# Surrogate-model predictions for known or invented materials (not simulated directly)

According to ML-r2SCAN with hybrid band edges, amorphous Ga0.5Si0.5O0.39N0.91 on 4H-SiC (remark: a learned potential made the glass; this method failed a lab check) has an electron barrier of 0.27 eV.
At the ML-r2SCAN+U level, strontium copper iron oxide (Sr2Cu2FeO6) (R-3m) shows an estimated band gap of 0.00 eV.
At the ML-r2SCAN+rVV10 level, Po6Ge3Bi8PbSe10 (Pmn2_1) shows an energy of formation of -0.29 eV/atom.
According to ML-r2SCAN+rVV10, amorphous SiZrYOxNy (Si:Zr:Y = 54:37:9, O:N = 81:19) (remark: a learned potential made the glass) has a formation energy of -2.88 eV/atom.